{"compound": "Zr3Fe3Cl7F14", "space_group": "P4mm", "method": "ML-r2SCAN+U", "remark": "without LO-TO splitting", "maximum zone-center phonon frequency (no LO-TO splitting) [cm^-1]": 645}
{"compound": "Ga4O5", "space_group": "No. 62", "method": "ML-r²SCAN", "isotope-pure κph at room temperature, averaged over directions (BTE, r2SCAN) [W/(m·K)]": 4.6}
{"compound": "K8MgO10Rb4Zn3", "space_group": "No. 14", "method": "ML-r2SCAN+rVV10", "effective mass of a hole (m*h) [m_0]": 19.8}
{"compound": "C10H14MnN4O8", "space_group": "No. 2", "method": "ML-r2SCAN+rVV10", "B0 [GPa]": 23.6}